Properties predicted by machine learning for known or invented materials (not first-principles results)

When titanium (0001)/SrMg2Sb2 (0001), coincidence cell 2 is calculated with ML-r²SCAN+rVV10 with HSE06 band edges (remark: this method failed a lab check), the φ_Bn is 0.19 eV.

We ran ML-DFT-HSE06 on the trigonal MoTiCaO6 (11-22) surface (P312) (from the bulk band edges) and found that its VBM depth below vacuum is 8.49 eV.

We ran ML-r²SCAN+rVV10 on a zirconium disilicide (010)/aluminum antimonide (110) junction (remark: this method failed a lab check) and found that its work of separation per unit area is 1.71 J m⁻².

When a W3Ca/alumina gate stack is calculated with ML-DFT-r2SCAN (remark: a learned potential made the glass; this method failed a lab check), the gate electrode EWF is 3.29 eV.

When rhombohedral CuBa2O2F (R-3m) is calculated with ML-DFT-HSE06, the estimated electronic band gap is 3.73 eV.

We ran ML-r²SCAN+rVV10 on amorphous Zn59Sn35Zr6 oxide (remark: a learned potential made the glass) and found that its formation energy per atom is -1.80 eV atom⁻¹.

We ran ML-DFT-r2SCAN on amorphous Si57La33Al10 oxynitride with 7% N (remark: a learned potential made the glass) and found that its estimated band gap including tail states is 3.93 eV.

We ran ML-r²SCAN with HSE06 band edges on the Ga2AsSb (001)–tetraberyllium boride interface (remark: this method failed a lab check) and found that its φ_Bn is 0.01 eV.

We ran ML-r²SCAN+rVV10 with HSE06 band edges on single-layer tin monoxide supported on ruthenium dioxide (110) (remark: this method failed a lab check) and found that its φ_Bn is 2.32 eV.

When the NbTe2 bilayer is calculated with ML-r²SCAN+rVV10 (remark: this method failed a lab check), the separation energy per unit area is 0.452 J m⁻².

We ran ML-DFT-r2SCAN on non-crystalline W63Nb20Zr17 (remark: a learned potential made the glass) and found that its formation energy per atom is 0.31 eV atom⁻¹.

We ran ML-r²SCAN+rVV10 on a film of palladium (001) on Re-terminated rhenium diboride (0001) (rhenium diboride type) (remark: this method failed a lab check) and found that its interface separation energy is 5.02 J m⁻².